Machine-learning estimates, not calculations

## hexagonal La2O3, Al_La-Cu_i pair
ML-estimated HSE06 results
remark: shallow levels aren't counted
ε(+1/-1) − E_V: 4.52 eV